## InCu15 [Pm-3m]
ML-DFT-r2SCAN results
average linear thermal expansion coefficient at 300 K: 16.0 10⁻⁶/K

## actinium dysprosium molybdenum oxide (Ac4Dy2Mo3O15) [C2, #5], neutral Ac vacancy defect, actinium chemical potential at its upper limit
ML-r²SCAN+U results
defect formation enthalpy ΔHf: 7.44 eV

## cubic Yb(110)/hexagonal MoC(10-10) interface
ML-r²SCAN+rVV10 results
remark: this method failed a lab check
work of separation per unit area: 3.28 J/m²

## Gd2OS2 [P21/c], Sn on Gd's site
ML-DFT-HSE06 results
remark: further charges may be stable
(+/0) thermodynamic transition level above the valence band edge: 1.51 eV

## Re(10-10)/1L PtS2 contact
ML-r²SCAN+rVV10 with HSE06 band edges results
remark: this method failed a lab check
Ec − EF at the interface: 1.82 eV

## Ag2Ni2RhO6 [C2/m]
ML-r²SCAN+U results
bare plasma frequency ωpl: 1.33 eV

## V3TeI7 homobilayer
ML-r²SCAN+rVV10 results
remark: this method failed a lab check
separation energy per unit area: 0.233 J/m²

## Zn2GeAs4 [Pnma, #62]
ML-DFT-r2SCAN results
average LTC at 300 K excluding isotope scattering, from r2SCAN Boltzmann transport calculations: 5.9 W m⁻¹ K⁻¹

## lithium yttrium antimonide (Li6YSb3) [R-3m, #166]
ML-DFT-r2SCAN results
clamped-ion permittivity ε∞ computed with the r2SCAN functional: 11.0

## Pbcn CaNb2O6(010) on R-3c AlF3(10-14), fit 2
ML-r²SCAN+rVV10 with HSE06 band edges results
valence band offset Ev(film) − Ev(substrate): 2.40 eV

## Pt2Bi3Sb [P21]
ML-DFT-r2SCAN results
electron-phonon resistivity at 300 K: 31.8 uOhm cm

## tetragonal ZnF2(110)/cubic PbS(100) interface, lattice match 2
ML-r²SCAN+rVV10 results
remark: this method failed a lab check
work of separation per unit area: 0.45 J/m²

## CdGaAsS [Cc, #9]
ML-DFT-r2SCAN results
clamped-ion permittivity ε∞ computed with the r2SCAN functional: 8.3

## (10-1) Ta3HCN surface [Pm, #6]
ML-RPBE results
*CH3 adsorption energy ΔE from RPBE: 0.17 eV

## barium calcium telluride (BaCa2Te3) [Immm, #71]
ML-r²SCAN+rVV10 results
formation energy from the elements: -1.96 eV per atom

## lithium praseodymium sulfide (LiPrS2) [P2_1/c, #14], (11-1) surface plane
ML-DFT-r2SCAN results
remark: 4f levels left out
valence band maximum below the vacuum level: 5.38 eV